# Surrogate-model predictions

ML-DFT-r2SCAN run on interface between crystalline MoZrC2 and a-ZrO2 (remark: a learned potential made the glass) finished: work per unit area to separate the interface without relaxation = 1.95 J/m²
ML-DFT-r2SCAN run on AuCoO3 [P21/m] (remark: without LO-TO splitting) finished: top zone-centre optical mode = 699 cm-1
an ML model of a learned potential run on amorphous Ga-As (20 at.% As, balance Ga) finished: density = 4.79 g/cm3
ML-RPBE run on VTaC2 [R-3m], (0001) surface finished: energy of adsorption of OH (GGA-RPBE) = -1.33 eV
ML-r2SCAN+rVV10 run on Ca3MgSn2Te4Se2 [P4/nmm] finished: predicted energy band gap = 0.15 eV
ML-r2SCAN+rVV10 run on Sr2Th6MgIn3As4(11-1) surface [C2] finished: γ_surf = 1.12 J/m²
ML-r2SCAN+rVV10 with HSE06 band edges run on MoSi2(001) on top of AlGaN2(010) [wurtzite (10-10)] (remark: this method failed a lab check) finished: Φ_Bn = 1.56 eV
ML-DFT-r2SCAN run on Ti with S in solid solution (750 K) finished: grain-boundary segregation free energy ΔG_seg = -0.48 eV
ML-DFT-HSE06 run on amorphous As58Sr42 oxynitride with 17% N (remark: a learned potential made the glass) finished: predicted band gap including tail states = 3.81 eV
ML-r2SCAN+rVV10 run on amorphous Si0.62Nb0.38 (remark: a learned potential made the glass) finished: Young's modulus of elasticity = 166 GPa
ML-r2SCAN+rVV10 run on amorphous Ge0.45Te0.33S0.22 (remark: a learned potential made the glass) finished: ΔE_form = -0.04 eV atom⁻¹
ML-DFT-r2SCAN run on Cs5Au19 [I4/m] finished: predicted energy band gap = 0.00 eV